{"formula": "TaC(100) contact to cubic GeTe(110)", "xc": "ML-r²SCAN+rVV10 with HSE06 band edges", "remark": "this method failed a lab check", "Schottky barrier height for holes [eV]": 0.08}
{"formula": "CsSbS2", "sg": "C2/c", "xc": "ML-r²SCAN+rVV10", "longitudinal speed of sound [km s⁻¹]": 2.62}
{"formula": "CdSr2H6", "sg": "P-3m1", "xc": "ML-r²SCAN", "11 component of the elastic stiffness tensor in Voigt notation [GPa]": 85}
{"formula": "Al2WMg3", "sg": "P-3m1", "xc": "ML-r²SCAN", "resistivity–mean free path product along the best axis [×10⁻¹⁶ Ω m²]": 15.7}